Neural-network predictions for possibly hypothetical materials:

compound & symmetry & theory & static dielectric constant \\
\hline
Zr3SnO8 & P2, No. 3 & ML-HSE06 & 20.0 \\